Surrogate-model predictions

formula	space group	system	theory	result
wurtzite ZnO	P63mc	nearest-neighbor pair of La in place of one Zn atom and a C atom occupying a Zn site	ML-estimated HSE06	binding energy, neutral complex from neutral partners 0.92 eV
ZB GaAs	-	nearest-neighbour pair of one F atom in place of a host As atom and the Se_As substitutional defect	ML-HSE06	energy gain upon F_As(-2) + Se_As(+1) → F_As–Se_As(-1) 1.02 eV
orthorhombic Si2N2O	-	nearest-neighbor pair of a S atom occupying a N site and C in place of one N atom	ML-predicted HSE06	binding energy (positive if they attract) (C_N(-1) + S_N(-1) → C_N–S_N(-2)) -0.36 eV
wurtzite GaN	-	nearest-neighbour configuration of one Sn atom in place of a host Ga atom and a single P atom replacing N	ML-estimated HSE06	binding energy with the Fermi level at mid-gap -0.06 eV
θ-Al2O3	-	first-neighbour pair formed by the Y_Al substitutional defect and a vacant Al site	ML-estimated HSE06	reaction energy gain for Y_Al(0) + v_Al(+1) → Y_Al–v_Al(+1) 0.38 eV
monoclinic HfO2	P21/c	complex of a single Mn atom replacing Hf and Lu on the Hf sublattice at nearest-neighbour separation	ML-predicted HSE06	E_B (neutral) 0.99 eV
MgO	Fm-3m	Ga on Mg's site next to interstitial Cl	estimated HSE06	binding energy (positive if they attract) (Ga_Mg(+1) + Cl_i(0) → Ga_Mg–Cl_i(+1)) 0.21 eV
SiGe, ordered as zinc blende (the real alloy is random)	-	Cu interstitial paired with a H atom at an interstitial site	ML-estimated HSE06	binding energy, neutral complex from neutral partners 1.78 eV
crystalline InGaZnO4, with Ga and Zn ordered in rows	-	complex of substitutional Mg on the In sublattice and Sb on the In site	ML-predicted HSE06	binding energy (positive if they attract) (Fermi level at the valence band's top) 0.16 eV
tetragonal SnO	-	Zr occupying one Sn site adjacent to an extra Cr atom between lattice sites	ML-HSE06	complex binding energy with E_F at the conduction band's bottom 0.24 eV
beta-Si3N4	P63/m	S_N-K_i complex	ML-estimated HSE06	binding energy (positive if they attract) (Fermi level at mid-gap) -0.51 eV
HfZrO4	Pc	Sr_Hf substitutional defect in the first coordination shell of the Zr monovacancy, an ordered alloy	ML-estimated HSE06	fixed-charge binding energy (q = -4) 0.48 eV
baddeleyite (ZrO2)	-	As on Zr's site next to W on Zr's site	surrogate HSE06	energy gain upon As_Zr(-3) + W_Zr(0) → As_Zr–W_Zr(-3) 0.34 eV
zinc-blende ZnSe	-	La occupying one Zn site directly beside C on the Se sublattice	surrogate HSE06	stabilization energy of the pair in C_Se(-1) + La_Zn(+1) → C_Se–La_Zn(0) 1 eV
cubic Y2O3	Ia-3	calcium replacing an yttrium atom next to a lanthanum atom occupying an yttrium site	surrogate HSE06	binding energy (positive if they attract) (between neutral defects) 0.19 eV
β-Ga2O3	-	nearest-neighbour configuration of a single Sn atom replacing Ga and one W atom in place of a host Ga atom	estimated HSE06	binding energy for E_F pinned at mid-gap -0.69 eV
wurtzite AlN	-	Fe_Al-Zr_Al complex	ML-estimated HSE06	energy lowering upon pairing, Fe_Al(-1) + Zr_Al(0) → Fe_Al–Zr_Al(-1) 0.64 eV
α-Ge	-	nearest-neighbour pair of F at an interstitial site and a single Co interstitial	estimated HSE06	defect-pair binding energy for Co_i(+1) + F_i(-1) → Co_i–F_i(0) 0.52 eV
4H-SiC	P63mc	F_C-Sn_C complex	surrogate HSE06	defect-pair binding energy for F_C(+3) + Sn_C(0) → F_C–Sn_C(+3) 0.91 eV
bulk 2H-MoS2	-	nearest-neighbor pair of substitutional silicon on the sulfur sublattice and silver in place of one molybdenum atom	ML-predicted HSE06	binding energy (positive if they attract) (Ag_Mo(0) + Si_S(0) + h⁺ → Ag_Mo–Si_S(+1)) 1.68 eV
cuprite (Cu2O)	-	interstitial C next to interstitial Na	estimated HSE06	binding energy of the pair in charge state +1 0.5 eV
silicon	-	complex of silver on the silicon site and substitutional gold on the silicon sublattice	surrogate HSE06	pair binding energy (Ag_Si(0) + Au_Si(+1) → Ag_Si–Au_Si(+1)) 1.63 eV
quartz (SiO2)	P3221	nearest-neighbour configuration of S occupying one O site and one F atom in place of a host O atom	ML-predicted HSE06	binding energy (positive if they attract) (Fermi level at mid-gap) 0.59 eV
In0.5Ga0.5As, with In and Ga in alternate (001) planes (the real alloy is mostly random)	-	complex of a single Sn atom replacing Ga and one Zn atom in place of a host Ga atom at nearest-neighbour separation	ML-predicted HSE06	binding energy (positive if they attract) (Fermi level at the conduction band's bottom) 0.26 eV